Crystal & Space group & System & Method & Remark & Result \\
\hline
Pd2HoSi2 (110) surface & Pbcm, #57 & - & ML-DFT (r2SCAN) & - & surface energy γ 1.49 J m-2 \\
La in the Ir matrix (T = 500 K) & - & - & ML-DFT (r2SCAN) & - & grain-boundary segregation free energy ΔG$_{seg}$ -2.19 eV \\
Li$_2$NbO$_2$N & C2/c, no. 15 & - & ML-r2SCAN and HSE06 & - & electronic part of the relative permittivity (ε$_{el}$) 5.44 \\
YSc2Co14Cu2B4 & I4mm & - & ML-DFT (r2SCAN) & - & plasma frequency 2.57 eV \\
BaSr$_3$Si$_2$Pd$_3$ & P2/m, no. 10 & - & ML-DFT (r2SCAN) & - & predicted energy gap 0.00 eV \\
I4/mmm K2HgO2(001) on Fm-3m AgBr(100) & - & - & ML-r2SCAN+rVV10 with HSE06 band edges & - & valence band offset (film relative to the substrate) 0.17 eV \\
Sr$_7$Zr(LaO$_3$)$_6$ & R$\bar{3}$, no. 148 & V$_{O}$ defect & ML-hybrid DFT (HSE06) & further charges may be stable & (0/-) level relative to the valence band maximum 5.08 eV \\
Cu$_9$Ni$_3$Ge$_6$Pd$_2$ & P$\bar{3}$m1, no. 164 & single Ni ↔ Cu site swap, charge: 0 & ML-DFT (r2SCAN) & - & E$_f$ (close antisite pair) 0.00 eV \\
Sc3MgC & Fm-3m & - & ML-DFT (r2SCAN) & - & plasma frequency 1.82 eV \\
P$_{12}$Ru$_7$Pt$_{12}$ & P$\bar{1}$, no. 2 & - & ML-DFT (r2SCAN) & - & predicted energy gap 0.00 eV \\
RbDyS$_2$(0001)/CdAs$_2$(100) interface & - & - & ML-r2SCAN+rVV10 & this method failed a lab check & work of separation 0.51 J m-2 \\
Y in the Ta matrix (T = 500 K) & - & - & ML-DFT (r2SCAN) & - & grain-boundary segregation free energy ΔG$_{seg}$ -0.97 eV \\
BaLi4GaAs8 & C2/c & - & ML-DFT (r2SCAN) & - & isotope-pure κ$_{ph}$ at T = 300 K, averaged over directions (BTE, r2SCAN) 1.42 W/mK \\
AlGaAs$_2$(001) [zincblende (100)]/SrHfO$_3$(001) interface & - & - & ML-r2SCAN+rVV10 with HSE06 band edges & - & valence band offset (film relative to the substrate) 3.36 eV \\
Cd$_6$Zn$_7$(11$\bar{2}$6) surface & R$\bar{3}$m, no. 166 & - & ML-DFT (r2SCAN) & - & work function 4.11 eV \\
interface of CdS$_{1-x}$Se$_x$ (x = 0.75) with In$_{0.4375}$Al$_{0.5}$Ga$_{0.0625}$As$_{0.75}$Sb$_{0.25}$ on InAs$_{0.8125}$P$_{0.1875}$(001) & - & - & ML-HSE06+SOC & this method failed a lab check & valence band offset (first layer relative to the second layer) -0.99 eV \\